# Predictions of a model fitted to DFT for known or invented materials

Crystal & Symmetry & Case & Theory & Remark & Result \\
\hline
a-Ge$_{39}$Te$_{42}$Se$_{19}$ (at.%) & - & - & ML-DFT-r2SCAN & a learned potential made the glass & static relative permittivity 21 \\
stack of two AuSe monolayers & - & - & ML-r2SCAN+rVV10 & this method failed a lab check & work of separation W$_{sep}$ 0.40 J m-2 \\
Li (100)/SrGd$_2$O$_4$ (100) interface, fit 2 & - & - & ML-r2SCAN+rVV10 & this method failed a lab check & W$_{sep}$ 0.9 J m-2 \\
NiRe2O8 & C2/m & (110) surface, from the bulk band edges & ML-r2SCAN+U+rVV10 & - & valence band maximum below the vacuum level 9.0 eV \\
tetragonal Hf$_2$Co$_2$SbAs & I$\bar{4}$2d & - & ML-r2SCAN and r2SCAN+rVV10 & - & ion-clamped dielectric constant 16 \\
triclinic Ca$_2$LaGaSi$_3$ & P1 & - & ML-DFT-HSE06 & - & predicted energy band gap 0.0 eV \\
HoPSe4 & Pmna & (021) surface, from the bulk band edges & ML-DFT-HSE06 & 4f levels left out & valence band maximum below the vacuum level 6.4 eV \\
amorphous Ga38Ge6Te56 & - & - & ML-r2SCAN+rVV10 & a learned potential made the glass & formation energy per atom (E$_{form}$) -0.2 eV per atom \\
orthorhombic La$_3$Co$_2$Ge$_7$ & Amm2 & - & ML-DFT-r2SCAN & - & free-carrier plasma frequency 2.9 eV \\
amorphous Ta2Sc2N9 on Ge7Sn & - & - & ML-r2SCAN with hybrid band edges & a learned potential made the glass; this method failed a lab check & conduction band offset ΔE$_c$ (positive if lower in Ge$_7$Sn) 1.3 eV \\
rhombohedral Ta & R$\bar{3}$m & dilute Ge solute & ML-r2SCAN+rVV10 & - & enthalpy of dissolution of the solute from its elemental form -0.6 eV \\
monoclinic Co$_5$ZnGa$_4$ & Cm & - & ML-DFT-r2SCAN & - & predicted energy band gap 0.0 eV \\
Y2AlSe & I41/amd & - & ML-r2SCAN+rVV10 & - & elastic shear modulus 39 GPa \\
C9H7AgN2 & P21, #4 & Pt replacing N & ML-r2SCAN+rVV10 with HSE06 band edges & further charges may be stable & transition level ε(0/-1) measured from the VBM 2.5 eV \\
a-Ge$_{14}$Sb$_{36}$S$_{50}$ (at.%) & - & - & ML-r2SCAN+D3 & a learned potential made the glass & formation energy per atom (ΔE$_f$) -0.2 eV per atom \\
a-Si$_{0.79}$Zr$_{0.21}$O$_{0.55}$N$_{0.97}$ & - & - & ML-r2SCAN+rVV10 & a learned potential made the glass & Young modulus 169 GPa \\
ML HfS$_2$ contacted by Nb (110) & - & - & ML-r2SCAN+rVV10 & - & rigid work of separation 2.5 J m-2 \\
Ga$_{0.75}$In$_{0.25}$As–In$_{0.375}$Ga$_{0.625}$As$_{0.75}$P$_{0.25}$ heterointerface, pseudomorphic on AlAs$_{0.75}$Sb$_{0.25}$(001) & - & - & ML-HSE06 + spin-orbit coupling & this method failed a lab check & valence band offset ΔE$_v$ (positive if lower in In$_{0.375}$Ga$_{0.625}$As$_{0.75}$P$_{0.25}$) 0.1 eV \\
tetragonal HfZrO$_4$ & P$\bar{4}$m2 & N$_\text{O}$, under the most favorable growth conditions for the defect & ML-r2SCAN with HSE06 band edges & further charges may be stable & defect formation energy at mid-gap 1.2 eV \\
Bi$_3$Se$_4$ (0001) contact to Bi$_4$Te$_3$ (01$\bar{1}$5) & - & - & ML-r2SCAN+rVV10 with HSE06 band edges & this method failed a lab check & n-type Schottky barrier 0.2 eV \\
hexagonal AcYZn$_2$Pd$_2$ & P$\bar{6}$2m & (0001) face & ML-DFT-r2SCAN & - & surface energy per unit area 1.1 J m-2 \\
orthorhombic WRu$_3$ & Cmcm & - & ML-DFT-r2SCAN & - & free-carrier plasma frequency 5.7 eV \\
triclinic AcScOTe$_2$ & P1 & - & ML-DFT-HSE06 & - & predicted energy band gap 1.5 eV \\
monoclinic Nd$_3$Si$_2$O$_8$Br & C2/c & Br vacancy diffusion, ion charge: -1, path: the easiest & ML-HSE06 on a learned potential's paths & - & E$_{mig}$ 1.2 eV \\
KBe4(BO3)3 & P2/c & - & ML-DFT-HSE06 & - & predicted energy band gap 7.4 eV \\
Bi impurity in Pt at T = 500 K & - & - & ML-DFT-r2SCAN & - & ΔG$_{seg}$ (bulk → GB) -0.7 eV \\
triclinic ErLu$_2$Cu$_2$Se$_2$S$_4$Cl & P$\bar{1}$ & - & ML-DFT-r2SCAN & - & hole effective mass m$_h$* 1.2 m_e \\
ML h-BN contacted by Co (0001) & - & - & ML-r2SCAN+rVV10 & - & rigid work of separation 0.9 J m-2 \\
orthorhombic SnSb$_2$O$_7$ & Cmmm & - & ML-r2SCAN+rVV10 & - & hole effective mass m$_h$* 2.2 m_e \\
Ca3Y2O6 & I4/mmm & - & ML-DFT-r2SCAN & - & ion-clamped dielectric constant 3.6 \\
RuAl(110) on B2O3(01−11) (trigonal boria structure) & - & - & ML-r2SCAN+rVV10 with HSE06 band edges & - & n-type Schottky barrier 3.3 eV \\
BaGa2(P2O7)2 & Pbcn & - & ML-r2SCAN+U & without LO-TO splitting & ω$_{max}$(Γ) 1273 1/cm \\